Q: What does ML-r2SCAN + spin-orbit coupling give for α-BaHfP₂O₈?
A: The r2SCAN+SOC band gap is 5.56 eV.

Task: estimate the ML-r2SCAN + spin-orbit coupling result for SrPbF4 in P4/nmm.
Answer: r2SCAN+SOC band gap 4.59 eV

Q: What does ML-r2SCAN + spin-orbit coupling give for SnGe₂I₆ in R3̄m?
A: The r2SCAN+SOC band gap is 1.79 eV.

Q: What does ML-r2SCAN + spin-orbit coupling give for TcAcK₂N₄ in I4̄?
A: The r2SCAN+SOC band gap is 1.72 eV.

Q: What does ML-r2SCAN + spin-orbit coupling give for Si₁₄H₂₂Cd₂N₆Se₁₂ in P1̄?
A: The r2SCAN+SOC band gap is 2.68 eV.

Q: What does ML-r2SCAN + spin-orbit coupling give for CaGe(PO4)2 in C2/m?
A: The r2SCAN+SOC band gap is 5.12 eV.

Q: What does ML-r2SCAN + spin-orbit coupling give for C₂₂F₃₂S₄ in P1̄?
A: The r2SCAN+SOC band gap is 3.29 eV.

Q: What does ML-r2SCAN + spin-orbit coupling give for Rb2CdTiO4 in Cmc21?
A: The r2SCAN+SOC band gap is 3.45 eV.

Q: What does ML-r2SCAN + spin-orbit coupling give for H₅C₅IBr in P2₁/c?
A: The r2SCAN+SOC band gap is 2.90 eV.

Task: estimate the ML-r2SCAN + spin-orbit coupling result for Mn₁₀H₂₂I₄N₂Pd in P2₁/c.
Answer: r2SCAN+SOC band gap 1.42 eV

Q: What does ML-r2SCAN + spin-orbit coupling give for Cs6Ge2O7 in P21/c?
A: The r2SCAN+SOC band gap is 3.70 eV.

Q: What does ML-r2SCAN + spin-orbit coupling give for NpLaTl₂O₆ in Fm3̄m?
A: The r2SCAN+SOC band gap is 0.42 eV.

Task: estimate the ML-r2SCAN + spin-orbit coupling result for P₁₆H₁₃F in P1̄.
Answer: r2SCAN+SOC band gap 2.92 eV

Task: estimate the ML-r2SCAN + spin-orbit coupling result for In₃AsSe₃ in Cm.
Answer: r2SCAN+SOC band gap 0.47 eV

Q: What does ML-r2SCAN + spin-orbit coupling give for Ga₂Al₂SiGeO₁₀ in P1?
A: The r2SCAN+SOC band gap is 4.20 eV.

Task: estimate the ML-r2SCAN + spin-orbit coupling result for AlZn₂AgS₄ in I4̄2m.
Answer: r2SCAN+SOC band gap 2.45 eV